Values estimated by a neural network for known or invented materials (not first-principles results)

[ML-r2SCAN+rVV10] orthorhombic InCeSb2 [C2221]: width of the hyperbolic region = 0.081 eV
[ML-DFT (r2SCAN)] ScPt2AgTi2 [P-3m1]: width of the hyperbolic region = 0.000 eV
[ML-DFT (r2SCAN)] ZrCrGeC [P-3m1]: width of the hyperbolic region = 0.000 eV
[ML-DFT (r2SCAN)] orthorhombic BiMnBa2 [Pmc21]: width of the hyperbolic region = 0.000 eV
[ML-DFT (r2SCAN)] NiZn4 [C2/m]: width of the hyperbolic region = 0.000 eV
[ML-DFT (r2SCAN)] tetragonal Au6Pd15Ag6Mn [I4mm]: width of the hyperbolic region = 0.000 eV
[ML-DFT (r2SCAN)] CrCo9Ni9Ge3 [P4/mmm]: width of the hyperbolic region = 0.000 eV
[ML-DFT (r2SCAN)] Ni9CaSi2 [I4/m]: width of the hyperbolic region = 0.000 eV
[ML-DFT (r2SCAN)] rhombohedral Al2ScSr [R-3m]: width of the hyperbolic region = 0.000 eV
[ML-DFT (r2SCAN)] tetragonal FeGa2In2Ti8 [P42/mmc]: width of the hyperbolic region = 0.000 eV
[ML-DFT (r2SCAN)] Ti4InSbC2 [P-6m2]: width of the hyperbolic region = 0.000 eV
[ML-DFT (r2SCAN)] orthorhombic Cu3AgSr2 [Fmmm]: width of the hyperbolic region = 0.000 eV
[ML-DFT (r2SCAN)] triclinic Al2Mg5 [P-1]: width of the hyperbolic region = 0.000 eV
[ML-DFT (r2SCAN)] tetragonal CoV3 [P4/mmm]: width of the hyperbolic region = 0.000 eV
[ML-DFT (r2SCAN)] Ta5Al2Fe2AgMo3 [P4/mbm]: width of the hyperbolic region = 0.000 eV
[ML-DFT (r2SCAN)] monoclinic Al2Ni4Sc3 [C2/m]: width of the hyperbolic region = 0.000 eV